Q: What does ML-DFT (r2SCAN) give for Mn₃FeNi₄(103) (I4/mmm, tetragonal)?
A: The specific surface energy is 2.31 J m-2.

Q: What does ML-DFT (r2SCAN) give for BiIr₃Ge₂(101̄1) (P6/mmm, hexagonal)?
A: The specific surface energy is 1.19 J m-2.

Task: estimate the ML-DFT (r2SCAN) result for Cu₄TeS₅(301) (I4/m, tetragonal).
Answer: specific surface energy 0.31 J m-2

Task: estimate the ML-DFT (r2SCAN) result for IrBaO₃(112̄0) (P6₃/m, hexagonal).
Answer: specific surface energy 0.75 J m-2

Q: What does ML-DFT (r2SCAN) give for Mg₂Pd₅P(0001) (R3̄m, rhombohedral)?
A: The specific surface energy is 1.12 J m-2.

Task: estimate the ML-DFT (r2SCAN) result for the (001) surface of Tl2Ra3O6 (I4/mmm).
Answer: specific surface energy 0.49 J m-2

Task: estimate the ML-DFT (r2SCAN) result for Gd₂Ir₃Rh₃CN(111̄) (P2/c, monoclinic).
Answer: specific surface energy 1.89 J m-2

Q: What does ML-r2SCAN+rVV10 give for Cs₁₀Se₂S₃O₂₀(112̄0) (P6₂22, hexagonal)?
A: The specific surface energy is 0.31 J m-2.